Predictions of a model fitted to DFT.

ML-r2SCAN run on amorphous SiO2–HfO2 dielectric stack incorporating a layer of Zr–V–O with cation fractions of 75% Zr and 25% V (remark: a learned potential made the glass; this method failed a lab check; the HfO2 is largely crystalline) finished: ΔVT = -0.14 V
ML-HSE06 + spin-orbit coupling run on GaAs/HgMgS (25% Hg) interface, coherently strained to (001)-oriented In0.25Ga0.75As (remark: this method failed a lab check) finished: valence band offset of GaAs with respect to Hg0.25Mg0.75S = 1.8 eV
ML-r2SCAN run on EuFe4C4 [I4/m], (211) surface plane finished: H2O adsorption energy using the regularized-restored SCAN (r²SCAN) functional = -0.9 eV
ML-r2SCAN+rVV10 run on Na3Gd2Cl9 [P-3m1], Gd–Na antisite pair, charge: 0 finished: close anti-site pair energy = 1.0 eV
ML-r2SCAN with HSE06's shift run on amorphous Si33La27Al27Hf13 oxide (remark: a learned potential made the glass; this method failed a lab check) finished: estimated E_Tauc = 6.2 eV
ML-r2SCAN with HSE06 band edges run on Ni2P/InAlAs2(001) metal-semiconductor junction (remark: this method failed a lab check) finished: n-SBH = 0.7 eV
ML-r2SCAN+rVV10 run on Pm-3m HoHg(110) on P63/mmc Ti2AlC(0001) (remark: this method failed a lab check) finished: interfacial work of separation = 3.1 J/m^2
ML-HSE06 + spin-orbit coupling run on AlGaAs (18.75% Al)/GaAs0.3125P0.4375Sb0.25 interface, coherently strained to (110)-oriented AlAs0.25P0.75 (remark: this method failed a lab check) finished: valence band offset of Al0.1875Ga0.8125As with respect to GaAs0.3125P0.4375Sb0.25 = -0.3 eV
ML-r2SCAN run on HoIrSn [P2/c] finished: intrinsic resistivity at 300 K = 71 uOhm cm
ML-r2SCAN with HSE06 band edges run on HfH2/F-terminated diamond(100) metal-semiconductor junction (remark: this method failed a lab check) finished: n-SBH = 0.7 eV
ML-HSE06 + spin-orbit coupling run on InAsP (62.5% P)/In0.25Al0.3125Ga0.4375As interface, coherently strained to (110)-oriented GaAs0.75Sb0.25 (remark: this method failed a lab check) finished: valence band offset of InAs0.375P0.625 with respect to In0.25Al0.3125Ga0.4375As = 0.1 eV
ML-r2SCAN+rVV10 with HSE06 band edges run on Ti-terminated CaTiO3(010) covered by Cu(001) finished: n-SBH = 0.4 eV
ML-r2SCAN+rVV10 run on amorphous zirconium strontium oxide (Sr/(Zr+Sr) = 0.28) (remark: a learned potential made the glass) finished: elastic modulus = 105 GPa
ML-r2SCAN+rVV10 run on BiInTe3 [R-3] finished: estimated bandgap energy = 0.6 eV
ML-HSE06 + spin-orbit coupling run on In0.125Al0.0625Ga0.8125As/In0.8125Al0.1875As0.25P0.75 interface, coherently strained to (001)-oriented In0.125Al0.875As (remark: this method failed a lab check) finished: valence band offset of In0.125Al0.0625Ga0.8125As with respect to In0.8125Al0.1875As0.25P0.75 = 0.3 eV
ML-r2SCAN+rVV10 run on MgO(110) covered by Ni(001) (remark: this method failed a lab check) finished: interfacial work of separation = 2.3 J/m^2
ML-r2SCAN+rVV10 run on amorphous Cr87Zn13 oxide (remark: a learned potential made the glass) finished: energy of formation from the elements = -2.0 eV per atom
ML-HSE06 run on FrICl2 [P1] finished: ion-clamped dielectric constant = 3.2
ML-r2SCAN run on NbZn2Te16Mo5Au3 [Fmm2], temperature: 300 finished: lattice contribution to the thermal conductivity at 300 K (directional average, single isotope per element, r2SCAN + BTE) = 2.3 W/m·K
ML-HSE06 run on NpHg3TeSeCl6 [P4mm] finished: estimated bandgap energy = 2.3 eV
ML-r2SCAN run on Cu2MnTe2 [R-3m], Cu–Mn antisite pair, charge: 0 finished: close anti-site pair energy = 0.6 eV
ML-r2SCAN run on HfO2 covered by La3Ir, with 2 interfacial O atoms per nm² (remark: a learned potential made the glass) finished: work of adhesion Wad for rigid separation = 3.3 J/m^2
ML-r2SCAN run on SiO2 covered by Sb3W (remark: a learned potential made the glass; this method failed a lab check) finished: effective work function = 4.5 eV
ML-r2SCAN run on GdSn2BO5 [Cmcm] finished: static dielectric constant = 18